According to ML-r2SCAN+rVV10, orthorhombic PtO2(010) deposited on tetragonal InGaAs2(100) [zincblende (110)] (remark: this method failed a lab check) has a work per unit area to separate the interface into two free surfaces of 2.26 J/m2. At the ML-r2SCAN+rVV10 level, rhombohedral BiFeO3(11-20) deposited on B2 HoMg(100) (remark: this method failed a lab check) shows a work per unit area to separate the interface into two free surfaces of 4.70 J/m2. At the ML-r2SCAN+rVV10 level, tetragonal SnO2(100) deposited on hcp Os(10-11), fit 3 (remark: this method failed a lab check) shows a work per unit area to separate the interface into two free surfaces of 2.90 J/m2. According to ML-r2SCAN+rVV10, bcc Na(110) deposited on rhombohedral Ni3C(01-12) (remark: this method failed a lab check) has a work per unit area to separate the interface into two free surfaces of 1.64 J/m2. At the ML-r2SCAN+rVV10 level, orthorhombic CrB(010) deposited on PbFCl-type BaHCl(001) (remark: this method failed a lab check) shows a work per unit area to separate the interface into two free surfaces of 0.79 J/m2. At the ML-r2SCAN+rVV10 level, orthorhombic ScSi(001) deposited on orthorhombic NiSi(111) (remark: this method failed a lab check) shows a work per unit area to separate the interface into two free surfaces of 2.93 J/m2. According to ML-r2SCAN+rVV10, orthorhombic BaPd(010) deposited on tetragonal Ga2Te5(101) (remark: this method failed a lab check) has a work per unit area to separate the interface into two free surfaces of 1.28 J/m2. At the ML-r2SCAN+rVV10 level, trigonal PtS2(0001) deposited on stannite Cu2CdGeTe4(001) (remark: this method failed a lab check) shows a work per unit area to separate the interface into two free surfaces of 0.38 J/m2. According to ML-r2SCAN+rVV10, tetragonal BaO2(001) deposited on kesterite Cu2ZnGeTe4(001) (remark: this method failed a lab check) has a work per unit area to separate the interface into two free surfaces of 0.49 J/m2. According to ML-r2SCAN+rVV10, antiperovskite Ti3AlC(100) deposited on kesterite Cu2ZnSnS4(100) (remark: this method failed a lab check) has a work per unit area to separate the interface into two free surfaces of 2.50 J/m2. According to ML-r2SCAN+rVV10, hexagonal Ti2InN(0001) deposited on hexagonal BN(0001) (remark: this method failed a lab check) has a work per unit area to separate the interface into two free surfaces of 0.89 J/m2. According to ML-r2SCAN+rVV10, orthorhombic FeAl3Si2(001) deposited on orthorhombic BaCO3(100) (remark: this method failed a lab check) has a work per unit area to separate the interface into two free surfaces of 1.03 J/m2. At the ML-r2SCAN+rVV10 level, Pm-3m YbPd(110) on C2/m Al2O3(100), fit 2 (remark: this method failed a lab check) shows a work per unit area to separate the interface into two free surfaces of 0.87 J/m2. At the ML-r2SCAN+rVV10 level, MAX-phase Ti2AlN(0001) deposited on SnSe(100) (Pnma) (remark: this method failed a lab check) shows a work per unit area to separate the interface into two free surfaces of 2.88 J/m2. According to ML-r2SCAN+rVV10, CsCl-type LiTl(110) deposited on tetragonal CuAl2(110), fit 4 (remark: this method failed a lab check) has a work per unit area to separate the interface into two free surfaces of 1.53 J/m2. According to ML-r2SCAN+rVV10, tetragonal Sn(100) deposited on monoclinic ZrTe3(001) (remark: this method failed a lab check) has a work per unit area to separate the interface into two free surfaces of 0.50 J/m2.